# ML estimates (not calculations)

Sr6AsP2N9 (space group No. 154), As vacancy (VAs), in the growth that favours it most; ML-r2SCAN with HSE06 band edges (remark: further charges may be stable); energy of formation for net charge +2 with the electron chemical potential at the VBM 1.73 eV
Ag2CdPoS4 (space group I-42m), Po vacancy, in the growth that favours it most; ML-r2SCAN with HSE06 band edges (remark: further charges may be stable); energy of formation for net charge +2 with the electron chemical potential at the VBM 0.78 eV
Mg6TiO8 (space group Fm-3m), interstitial O, in the growth that favours it most; ML-r2SCAN with HSE06 band edges (remark: further charges may be stable); energy of formation for net charge +2 with the electron chemical potential at the VBM 1.67 eV
zinc vanadium oxide (Zn4V2O9) (space group No. 4), vanadium antisite on the Zn site, in the growth that favours it most; ML-r2SCAN with HSE06 band edges (remark: further charges may be stable); energy of formation for net charge +2 with the electron chemical potential at the VBM -4.31 eV
cadmium selenide (space group No. 216), Cd antisite on the Se site (CdSe), in the growth that favours it most; ML-r2SCAN with HSE06 band edges (remark: further charges may be stable); energy of formation for net charge +2 with the electron chemical potential at the VBM -0.35 eV
silver mercury gallium sulfide (AgHg2GaS4) (space group No. 121), N dopant on a S site (NS), in the growth that favours it most; ML-r2SCAN with HSE06 band edges (remark: further charges may be stable); energy of formation for net charge +2 with the electron chemical potential at the VBM 3.42 eV
Ga2AlN3 (space group Imm2), V on Ga's site, in the growth that favours it most; ML-r2SCAN with HSE06 band edges (remark: further charges may be stable); energy of formation for net charge +2 with the electron chemical potential at the VBM -2.00 eV
Ba5P4O15 (space group P-3m1), interstitial Ba, in the growth that favours it most; ML-r2SCAN with HSE06 band edges (remark: further charges may be stable); energy of formation for net charge +2 with the electron chemical potential at the VBM -2.76 eV
Cs2NiP2S6 (space group No. 14), S vacancy (VS), in the growth that favours it most; ML-r2SCAN with HSE06 band edges (remark: further charges may be stable); energy of formation for net charge +2 with the electron chemical potential at the VBM -0.01 eV
magnesium lanthanum oxide (MgLa2O4) (space group No. 227), Mg vacancy (VMg), in the growth that favours it most; ML-r2SCAN with HSE06 band edges (remark: further charges may be stable); energy of formation for net charge +2 with the electron chemical potential at the VBM 1.83 eV
YB3O6 (space group Ibam), V on Y's site, in the growth that favours it most; ML-r2SCAN with HSE06 band edges (remark: further charges may be stable); energy of formation for net charge +2 with the electron chemical potential at the VBM 0.37 eV
GeSr3Se4 (space group No. 121), Se antisite on the Sr site (SeSr), in the growth that favours it most; ML-r2SCAN with HSE06 band edges (remark: further charges may be stable); energy of formation for net charge +2 with the electron chemical potential at the VBM 0.95 eV
KAlP2S6 (space group Fdd2), Al vacancy, in the growth that favours it most; ML-r2SCAN+rVV10 with HSE06 band edges (remark: further charges may be stable); energy of formation for net charge +2 with the electron chemical potential at the VBM 0.96 eV
beryllium sulfide (space group No. 216), S self-interstitial (S_i), in the growth that favours it most; ML-r2SCAN with HSE06 band edges (remark: further charges may be stable); energy of formation for net charge +2 with the electron chemical potential at the VBM 2.77 eV
Mg2ZnTe3 (space group Cc), Te on Zn's site, in the growth that favours it most; ML-r2SCAN+rVV10 with HSE06 band edges (remark: further charges may be stable); energy of formation for net charge +2 with the electron chemical potential at the VBM 0.69 eV
BeGeS3 (space group No. 12), Be antisite on the Ge site (BeGe), in the growth that favours it most; ML-r2SCAN+rVV10 with HSE06 band edges (remark: further charges may be stable); energy of formation for net charge +2 with the electron chemical potential at the VBM 1.56 eV
CsSc(SO4)2 (space group P-3m1), interstitial O, in the growth that favours it most; ML-r2SCAN with HSE06 band edges (remark: further charges may be stable); energy of formation for net charge +2 with the electron chemical potential at the VBM 1.17 eV
beryllium zinc tin arsenide (BeZnSn2As4) (space group No. 121), Zn vacancy (VZn), in the growth that favours it most; ML-r2SCAN with HSE06 band edges (remark: further charges may be stable); energy of formation for net charge +2 with the electron chemical potential at the VBM 1.98 eV
In2GeSe (space group No. 122), In vacancy (VIn), in the growth that favours it most; ML-r2SCAN with HSE06 band edges (remark: further charges may be stable); energy of formation for net charge +2 with the electron chemical potential at the VBM 2.24 eV
chalcopyrite Ga0.5Al0.5P, P antisite on the Ga site (PGa), in the growth that favours it most; ML-r2SCAN+rVV10 with HSE06 band edges (remark: further charges may be stable); energy of formation for net charge +2 with the electron chemical potential at the VBM -0.51 eV
lanthanum phosphate (space group No. 141), O self-interstitial (O_i), in the growth that favours it most; ML-r2SCAN with HSE06 band edges (remark: further charges may be stable); energy of formation for net charge +2 with the electron chemical potential at the VBM 1.89 eV
magnesium aluminum nitride (Mg3Al2N4) (space group No. 15), O dopant on a Mg site (OMg), in the growth that favours it most; ML-r2SCAN with HSE06 band edges (remark: further charges may be stable); energy of formation for net charge +2 with the electron chemical potential at the VBM 3.57 eV
scandium(III) telluride (space group No. 87), Sr dopant on a Te site (SrTe), in the growth that favours it most; ML-r2SCAN with HSE06 band edges (remark: further charges may be stable); energy of formation for net charge +2 with the electron chemical potential at the VBM 1.67 eV
alpha-calcium fluoride, S dopant on a F site (SF), in the growth that favours it most; ML-r2SCAN with HSE06 band edges (remark: further charges may be stable); energy of formation for net charge +2 with the electron chemical potential at the VBM -2.52 eV